Estimates for ideal, clean interfaces

1. Ca(001) on Hf-terminated SrHfO3(010): surrogate r2SCAN+rVV10 (remark: this method failed a lab check: a work of adhesion's change between two substrates) work of separation 1.08 J/m²
2. Ni2Si(101) grown on PdGe(111): surrogate r2SCAN+rVV10 work of separation 2.77 J/m²
3. Fe2B(101) grown on Ta2Si(211): surrogate r2SCAN+rVV10 work of separation 4.38 J/m²
4. Fm-3m MgSe(100) on I-42m Cu2CdSiTe4(001): surrogate r2SCAN+rVV10 work of separation 0.37 J/m²
5. C2/m NbSb2(20-1) on R-3m LiPb(10-11): surrogate r2SCAN+rVV10 work of separation 1.24 J/m²
6. VNi3(101) grown on Ru(0001): surrogate r2SCAN+rVV10 work of separation 5.28 J/m²
7. Pt(111) grown on NbTe2(20-1): surrogate r2SCAN+rVV10 work of separation 1.65 J/m²
8. HfB2(10-11) grown on Ga2AsP(112) [zincblende (110)]: surrogate r2SCAN+rVV10 (remark: this method failed a lab check: work of separation) work of separation 1.81 J/m²